## ScSi5S4 [C2/m], neutral sulfur monovacancy, S-rich
ML-DFT-r2SCAN results
E_f: 3.04 eV

## amorphous Ge19Si12Te60Se9
ML-r²SCAN with HSE06's shift results
remark: a learned potential made the glass; this method failed a lab check
estimated Tauc-plot optical bandgap: 0.73 eV

## FrGeTaO5 [C2/c]
ML-DFT-r2SCAN results
electron band mass: 0.78 mₑ

## CaTh3B2 [P6/mmm], (11-21) facet
an ML model of the study of adsorption in HSE06 (starting from r²SCAN's structures) results
ΔE_H* (HSE06): -1.05 eV

## P in the Al matrix (T = 400 K)
ML-DFT-r2SCAN results
intergranular segregation free energy: -0.63 eV

## C15H16BrNO5 [P-1]
ML-r²SCAN+rVV10 results
m_h*: 9.6 mₑ

## MnRh4Al3 [R-3m]
ML-DFT-r2SCAN results
free-carrier plasma frequency: 4.14 eV

## Mg2Zr3ZnMo2N10 [P21212]
ML-DFT-r2SCAN results
electronic contribution to the dielectric constant: 7.79

## Zr5Ge [P-1], (1 0 2) facet
ML-DFT-r2SCAN results
work function: 3.59 eV

## Sb2ZrS5 [C2/c]
ML-r²SCAN+rVV10 results
ΔE_f: -0.85 eV per atom

## P42/mmc PtS(112) on R-3 MnTiO3(10-14)
ML-r²SCAN+rVV10 with HSE06 band edges results
valence band offset (PtS relative to MnTiO3): 1.27 eV

## Ca2AlRhO5 [Cmc21], (1 1 0) facet
ML-DFT-r2SCAN results
valence band maximum below the vacuum level: 3.91 eV

## monolayer BiOCl on Tl(10-10)
ML-r²SCAN+rVV10 with HSE06 band edges results
remark: this method failed a lab check
electron injection barrier: -0.38 eV

## Cu2CeAlSe4 [P-31c]
ML-DFT-r2SCAN results
electron band mass: 9.0 mₑ

## Hf36SnSi17C18 [P-6m2]
ML-DFT-r2SCAN results
bulk modulus B_0: 171 GPa

## film of SiC2N4(110) on cubic CdSe(110)
ML-r²SCAN+rVV10 results
remark: this method failed a lab check
work of separation W_sep: 0.37 J/m2

## Ta3BC2 [Cmcm]
ML-r²SCAN, quasi-harmonic to first order results
average linear CTE at room temperature (r2SCAN): 5.2 ppm/K

## a-SiO2-Sc2O3 (molar ratio 89.5:10.5)
ML-DFT-r2SCAN results
remark: a learned potential made the glass
static relative permittivity ε_r: 5.32

## Co7Ge [Cmcm]
ML-DFT-r2SCAN results
ΔE_f: 0.02 eV per atom

## ScCoNi3 [Pm-3m], (1 1 1) facet
ML-DFT-r2SCAN results
work function: 4.33 eV

## MoNi5Rh6 [Cmmm], (201) surface
ML-DFT-r2SCAN results
specific surface energy: 2.30 J/m2

## AlInBr3F3 [P42/mcm]
ML-DFT-HSE06 results
electronic contribution to the dielectric constant: 2.96

## silicon (Si) [I41/amd], isolated Sc impurity
ML-DFT-r2SCAN results
heat of solution with respect to the pure elemental solute: -0.14 eV

## pucherite (bismuth vanadate), hydrogen in an interstitial position
ML-DFT-HSE06 results
remark: further charges may be stable
(+1/0) level relative to the valence band maximum: 2.34 eV